Estimates, from a fitted model

# ML-estimated energy gap [electron volts]; ML-estimated formation energy [eV/atom]; ML-estimated Debye temperature [kelvin]
Ge0.9TeSn0.1: 0.62 -0.22 206
SrTa0.06Nb0.94NO2 (Pnma, orthorhombic): 2.0 -2.5 473
Sb2SeO2: 1.5 -1.0 251
C0.9O0.1: 2.1 -0.08 720
Rb2GeH6: 3.2 -0.15 224
LiCu3Pb2O6: 1.3 -1.1 266
Cd0.92Hg0.08I2: 3.1 -0.67 120
YCl0.99N0.01O: 6.1 -3.5 375
InAsS: 1.2 -0.47 249
Sn0.9956Se0.8Te0.2: 0.54 -0.41 199
KInAl4Se8: 2.8 -1.1 214
Rb2PtTeO6: 2.3 -1.4 261
K4Co(GeSe3)2: 1.7 -0.9 181
Eu2CoGe2S6O: 2.0 -1.4 262
Al0.129In0.516Cu0.675Ge0.345S2: 2.0 -0.64 282
Br2S3Sb2Zn: 2.1 -0.58 184
Mg0.11Ni0.89O: 3.9 -1.4 618
SiSb0.98P0.02Te3: 0.61 -0.15 177
Yb4Ti3S9F6: 1.6 -2.6 306
K2Cr0.85Fe0.15O4: 1.7 -2.0 285
Zn1.22Cd1.78P2 (P42/nmc, tetragonal): 0.9 -0.28 255
Na1.97Sr0.03BaMnP2O8: 5.1 -2.7 435
GePt2Se4: 0.9 -0.41 209
NaKSeO4: 5.0 -1.6 321